Rough figures, taken from calculations and perturbed at random

A substitutional Sn impurity at the Si site adjacent to a Si vacancy defect (Sn_Si–Vac_Si) in α-quartz SiO₂ (P3₂21) was studied in approximate HSE06 (remark: Sn_Si–v_Si(-4) may not be converged; Sn_Si–v_Si can rearrange into a lower defect; v_Si(-4) may not be converged), where its binding energy of the complex for n-type limit, E_F = E_c (positive if bound) equals 0.15 eV.

Within approximate HSE06, a substitutional N impurity at the O site adjacent to an O vacancy defect (N_O–Vac_O) in monoclinic Ga₂O₃ is found to have a binding energy of the complex for (N_O-Vac_O)[+1] from N_O[-1] + Vac_O[+2] (positive if bound) of 1.18 eV.

Within approximate HSE06, F on O's site next to N on O's site in monoclinic HfO2 (P21/c) is found to have a binding energy of the complex for (F_O-N_O)[-1] from F_O[0] + N_O[-1] (positive if bound) of 0.39 eV.